Machine-learning estimates, not calculations

Within ML-estimated HSE06, the complex formed by an interstitial N atom and an interstitial Be atom (N_i–Be_i) in 4H-SiC (remark: shallow levels aren't counted) is found to have a transition level ε(+2/+1) measured from the VBM of 0.2 eV.
Ni on Ga's site next to P on N's site in wurtzite GaN in P63mc was studied in ML-HSE06 (remark: shallow levels aren't counted), where its transition level ε(+1/0) measured from the VBM equals 0.64 eV.